Predictions of a model fitted to DFT for real and hypothetical materials.

| compound | symmetry | case | method | remark | result |
|---|---|---|---|---|---|
| PrBeB4 | Cmmm | - | ML-r²SCAN | - | intrinsic resistivity at 300 K 15 micro-ohm cm |
| Sc2Cr2Ge3 | C2/m | - | ML-r²SCAN | - | plasma frequency 1.7 eV |
| amorphous HfO1.172N0.552 | - | - | ML-r2SCAN+rVV10 | a learned potential made the glass | E_form -3.0 eV per atom |
| monolayer Bi2Se3 on W(111) | - | - | ML-r2SCAN+rVV10 with HSE06 band edges | this method failed a lab check | Schottky barrier Φn -0.5 eV |
| diphosphorus pentasulfide (P2S5) | Pccn | (032) facet | ML-r²SCAN | - | IP 6.5 eV |
| ZnGeSb2 (001) | I-42d | from the bulk band edges | ML-HSE06 | - | IP 4.7 eV |
| SbSF | P2_1/m | S antisite on the F site | ML-DD-RSH-CAM | further charges may be stable | (1+/0) thermodynamic transition level above the valence band edge 1.0 eV |
| monolayer BiOI on Au(110) | - | - | ML-r2SCAN+rVV10 | - | work of adhesion W_adh for rigid separation 0.5 J/m² |
| RbBaTiTaS6 | P3m1 | - | ML-r²SCAN | - | clamped-ion dielectric permittivity ε(∞) 9 |
| Ti3Cu4 on ZnO(000-1) | - | - | ML-r2SCAN with HSE06 band edges | this method failed a lab check | Schottky barrier Φn 0.1 eV |
| Gd3TlGaFeAu3S9 | P1 | - | ML-r2SCAN+D4 | - | shear modulus of elasticity 16 GPa |
| amorphous 74.2SiO2·22.6Ta2O5·3.1La2O3 | - | - | ML-r²SCAN | a learned potential made the glass | predicted band gap including tail states 4.0 eV |